{"formula": "MoLu electrode on a-ZrO2", "xc": "ML-DFT (r2SCAN)", "remark": "a learned potential made the glass; this method failed a lab check", "metal gate effective work function [eV]": 3.60}
{"formula": "Pd3Hf electrode on a-SiO2", "xc": "ML-DFT (r2SCAN)", "remark": "a learned potential made the glass; this method failed a lab check", "metal gate effective work function [eV]": 4.26}
{"formula": "Al3Ti electrode on a-Al2O3, with 7 interfacial O atoms per nm²", "xc": "ML-DFT (r2SCAN)", "remark": "a learned potential made the glass; this method failed a lab check", "metal gate effective work function [eV]": 3.59}
{"formula": "AgNi electrode on a-SiO2", "xc": "ML-DFT (r2SCAN)", "remark": "a learned potential made the glass; this method failed a lab check", "metal gate effective work function [eV]": 3.99}
{"formula": "Ta3Hf on amorphous HfSiO4", "xc": "ML-DFT (r2SCAN)", "remark": "a learned potential made the glass; this method failed a lab check", "metal gate effective work function [eV]": 4.02}
{"formula": "crystalline RhW on amorphous HfO2 with 4.5 O/nm² between them", "xc": "ML-DFT (r2SCAN)", "remark": "a learned potential made the glass; this method failed a lab check", "metal gate effective work function [eV]": 4.79}
{"formula": "crystalline YZrN2 electrode on a-ZrO2", "xc": "ML-DFT (r2SCAN)", "remark": "a learned potential made the glass; this method failed a lab check", "metal gate effective work function [eV]": 3.41}
{"formula": "largely disordered TaY electrode on a-HfO2", "xc": "ML-DFT (r2SCAN)", "remark": "a learned potential made the glass; this method failed a lab check", "metal gate effective work function [eV]": 3.40}
{"formula": "crystalline NbPt on amorphous HfO2 with 4.5 O/nm² between them", "xc": "ML-DFT (r2SCAN)", "remark": "a learned potential made the glass; this method failed a lab check", "metal gate effective work function [eV]": 4.46}
{"formula": "TiTa on amorphous SiO2", "xc": "ML-DFT (r2SCAN)", "remark": "a learned potential made the glass; this method failed a lab check", "metal gate effective work function [eV]": 3.86}
{"formula": "CrBe electrode on a-SiO2", "xc": "ML-DFT (r2SCAN)", "remark": "a learned potential made the glass; this method failed a lab check", "metal gate effective work function [eV]": 3.99}
{"formula": "Mg3Nb electrode on a-SiO2", "xc": "ML-DFT (r2SCAN)", "remark": "a learned potential made the glass; this method failed a lab check", "metal gate effective work function [eV]": 3.36}